ML estimates for possibly hypothetical materials

## glassy As0.53Te0.42Sb0.05
ML-r²SCAN+D3 results
remark: a learned potential made the glass
energy of formation (E_form): 0.12 eV atom⁻¹